Estimated by a model fitted to DFT

{"formula": "4H-SiC", "case": "Fe_i defect directly beside an interstitial Li atom", "xc": "ML-HSE06", "binding energy of the +2 complex [eV]": -0.12}
{"formula": "wurtzite AlN", "case": "Hf_Al substitutional defect and a single Li interstitial side by side", "xc": "ML-HSE06", "remark": "shallow levels aren't counted", "(+1/0) level measured from the valence band maximum [eV]": 4.54}